Estimated by a model fitted to DFT

[ML-r2SCAN+rVV10] Pm (0001) deposited on CsAgO (110) (remark: this method failed a lab check: work of separation): ideal work of separation (W_sep) = 1.79 J/m^2
[ML-r2SCAN+rVV10] AlB2-type YSi₂ (101̄1) deposited on YGe (111): ideal work of separation (W_sep) = 1.61 J/m^2
[ML-r2SCAN+rVV10] ZrS₂ (0001) deposited on Sb₂Te₃ (0001): ideal work of separation (W_sep) = 0.26 J/m^2
[ML-r2SCAN+rVV10] Al₃Sc (111) coating on LiNbO₃ (112̄0) (lithium niobate type) (remark: this method failed a lab check: a work of adhesion's change between two substrates): separation work = 1.53 J/m^2
[ML-r2SCAN+rVV10] V₈N (110) deposited on TiAlN₂ (110) [rock salt (100)]: ideal work of separation (W_sep) = 3.88 J/m^2
[ML-r2SCAN+rVV10] P63/mmc Ti3AlC2(0001) on Pm-3m NdZn(111): ideal work of separation (W_sep) = 3.21 J/m^2
[ML-r2SCAN+rVV10] PrCd (110) deposited on Sr₂Ta₂O₇ (010) (remark: this method failed a lab check: work of separation): ideal work of separation (W_sep) = 1.33 J/m^2
[ML-r2SCAN+rVV10] PtSi (011) deposited on PtGe₂ (110): ideal work of separation (W_sep) = 1.94 J/m^2
[ML-r2SCAN+rVV10] VRh₃ (100) deposited on Pt₂Si (112): ideal work of separation (W_sep) = 4.27 J/m^2
[ML-r2SCAN+rVV10] V₂AlC (0001) deposited on MgTi₂O₅ (023) (remark: this method failed a lab check: work of separation): ideal work of separation (W_sep) = 2.46 J/m^2
[ML-r2SCAN+rVV10] PtSb (101̄0) deposited on Cu (111): ideal work of separation (W_sep) = 1.75 J/m^2
[ML-r2SCAN+rVV10] La(001) on TiO2(001) (anatase structure) (remark: this method failed a lab check: a work of adhesion's change between two substrates): separation work = 2.21 J/m^2
[ML-r2SCAN+rVV10] PaAs₂ (001) deposited on Nb₂AlC (0001): ideal work of separation (W_sep) = 3.26 J/m^2
[ML-r2SCAN+rVV10] BiOI (001) deposited on LaP (100): ideal work of separation (W_sep) = 0.38 J/m^2
[ML-r2SCAN+rVV10] Ca(001) on TaN(11−20) (ε-TaN structure) (remark: this method has passed no lab check, and failed one on pairs that react): separation work = 2.2 J/m^2
[ML-r2SCAN+rVV10] Mg (101̄0) deposited on Ho (0001): ideal work of separation (W_sep) = 1.92 J/m^2
[ML-r2SCAN+rVV10] TiTe₂ (0001) deposited on K₂PdCl₆ (111) (remark: this method failed a lab check: work of separation): ideal work of separation (W_sep) = 0.23 J/m^2
[ML-r2SCAN+rVV10] TiAl (001) deposited on LiBr (100) (remark: this method failed a lab check: work of separation): ideal work of separation (W_sep) = 0.65 J/m^2
[ML-r2SCAN+rVV10] tetragonal GeO₂ (100) deposited on AgInSe₂ (110): ideal work of separation (W_sep) = 0.47 J/m^2
[ML-r2SCAN+rVV10] Fe₄N (100) deposited on ε-GaSe (0001) (remark: this method failed a lab check: work of separation): ideal work of separation (W_sep) = 1.34 J/m^2
[ML-r2SCAN+rVV10] AgCuS (110) deposited on NaCl (100): ideal work of separation (W_sep) = 0.45 J/m^2
[ML-r2SCAN+rVV10] TiSi₂ (010) (Cmcm) deposited on Rh (110): ideal work of separation (W_sep) = 5.46 J/m^2
[ML-r2SCAN+rVV10] BaNbO₃ (110) deposited on perovskite CaSnO₃ (010) (remark: this method failed a lab check: work of separation): ideal work of separation (W_sep) = 1.99 J/m^2
[ML-r2SCAN+rVV10] P4/mbm V3B2(100) on P-6m2 WN(10-10): ideal work of separation (W_sep) = 4.27 J/m^2